# Surrogate-model predictions for real and hypothetical materials (not calculations)

film of NiAl (110) (Pm-3m) on RbCl (110) (Fm-3m)
functional: ML-r2SCAN+rVV10
remark: this method failed a lab check
work of separation W_sep: 0.36 J/m2

film of ZnSiN2 (100) (Pna2_1) on BaSnO3 (100) (Pm-3m)
functional: ML-r2SCAN+rVV10
remark: this method failed a lab check
work of separation W_sep: 2.76 J/m2